Estimated by a model fitted to DFT

| Crystal | Theory | Remark | Work of separation [J/m²] |
|---|---|---|---|
| film of monoclinic Hf<sub>2</sub>Te (001) on cubic MgSe (100) | estimated r2SCAN+rVV10 | this method failed a lab check: work of separation | 0.8 |
| Pm-3n Mo3Ga(110) on P42/mnm SnO2(110) | estimated r2SCAN+rVV10 | this method failed a lab check: work of separation | 2.65 |
| film of B2 TiRe (110) on orthorhombic MgB<sub>4</sub> (100) | estimated r2SCAN+rVV10 | this method failed a lab check: work of separation | 3.47 |
| film of fcc Au (110) on C49 ZrSi<sub>2</sub> (021) | estimated r2SCAN+rVV10 | - | 2.6 |
| film of tetragonal ZrAl<sub>3</sub> (101) on trigonal Te (10-10) | estimated r2SCAN+rVV10 | this method failed a lab check: work of separation | 1.76 |
| film of hexagonal Ta<sub>2</sub>GaC (0001) on trigonal IrGe<sub>4</sub> (10-11) | estimated r2SCAN+rVV10 | - | 3.75 |
| film of hcp Os (10-11) on cubic Mg<sub>2</sub>Sn (111) | estimated r2SCAN+rVV10 | this method failed a lab check: work of separation | 2.49 |
| film of cubic YB<sub>12</sub> (110) on chalcopyrite AgInTe<sub>2</sub> (110) | estimated r2SCAN+rVV10 | this method failed a lab check: work of separation | 1.45 |
| film of hexagonal Zr<sub>3</sub>Al<sub>3</sub>C<sub>5</sub> (0001) on cubic LaS (100) | estimated r2SCAN+rVV10 | - | 1.6 |
| film of cubic LaNi<sub>2</sub> (111) on body-centered tetragonal In (101) | estimated r2SCAN+rVV10 | - | 2.34 |
| film of rutile IrO<sub>2</sub> (101) on orthorhombic YSi (001) | estimated r2SCAN+rVV10 | - | 3.43 |
| film of fcc Pd (111) on trigonal Co<sub>2</sub>AlSi<sub>2</sub> (11-20) | estimated r2SCAN+rVV10 | - | 4.07 |
| Im-3m Li(111) on Pa-3 PdAs2(100) | estimated r2SCAN+rVV10 | - | 2.34 |
| film of tetragonal CuBSe<sub>2</sub> (101) on cubic ZnS (100) | estimated r2SCAN+rVV10 | - | 1.06 |
| Fm-3m Ag(111) on Pbcn Rh2S3(100) | estimated r2SCAN+rVV10 | this method failed a lab check: work of separation | 1.46 |
| R-3m CsICl2(01-12) on R-3 Ba2BiSbO6(0001) | estimated r2SCAN+rVV10 | - | 0.32 |
| film of hexagonal PdTe (10-10) on cubic V<sub>3</sub>Sb (110) | estimated r2SCAN+rVV10 | - | 3.88 |
| Fm-3m Pd(100) on Fm-3m Rh2P(111) | estimated r2SCAN+rVV10 | - | 3.05 |
| film of B2 HoRh (110) on orthorhombic Ti<sub>6</sub>Ge<sub>5</sub> (011) | estimated r2SCAN+rVV10 | - | 2.86 |
| film of orthorhombic Sb<sub>2</sub>Se<sub>3</sub> (100) on PbFCl-type CaHBr (001) | estimated r2SCAN+rVV10 | - | 0.19 |
| I4/mmm Ba4As2O(101) on P-3c1 Mg4Ta2O9(0001) | estimated r2SCAN+rVV10 | - | 1.12 |
| film of fcc Al (110) on A15 Cr<sub>3</sub>Si (100) | estimated r2SCAN+rVV10 | - | 3.5 |
| film of L21 Co<sub>2</sub>FeAl (100) on tetragonal CuInSe<sub>2</sub> (110) | estimated r2SCAN+rVV10 | this method failed a lab check: work of separation | 2.07 |
| film of rock-salt ThSe (100) on orthorhombic PdP<sub>2</sub>O<sub>6</sub> (010) | estimated r2SCAN+rVV10 | this method failed a lab check: work of separation | 1.56 |
| film of D03 LaMg<sub>3</sub> (110) on rhombohedral GeTe (11-20) | estimated r2SCAN+rVV10 | this method failed a lab check: work of separation | 1.55 |
| Pmmn Cu3Sn(100) on Pnma Co2Si(001) | estimated r2SCAN+rVV10 | - | 3.03 |
| Mg(0001) on B-ended AlB2(0001) (aluminium diboride structure) | estimated r2SCAN+rVV10 | this method has passed no lab check, and failed one on pairs that react | 2.87 |
| film of perovskite LaRhO<sub>3</sub> (001) on cubic Rb<sub>2</sub>S (110) | estimated r2SCAN+rVV10 | - | 1 |
| Nb (110)/Ta-ended Ta<sub>2</sub>N (0001) interface | estimated r2SCAN+rVV10 | this method has passed no lab check, and failed one on pairs that react | 5.5 |
| film of trigonal SnS<sub>2</sub> (0001) on hexagonal InGaO<sub>3</sub> (0001) | estimated r2SCAN+rVV10 | - | 0.22 |
| film of tetragonal TaAs (001) on cubic HfRu (110) | estimated r2SCAN+rVV10 | - | 4.14 |
| film of rutile RuO<sub>2</sub> (100) on monoclinic Cu<sub>2</sub>SiS<sub>3</sub> (010) | estimated r2SCAN+rVV10 | this method failed a lab check: work of separation | 1.09 |